Machine-learning estimates, not calculations

zircon-type HfSiO4, C-for-Si substitution neighboring a C-for-Hf substitution by ML-estimated DFT-HSE06 (remark: shallow levels aren't counted) => triple acceptor level (2−/3−) above Ev 5.87 eV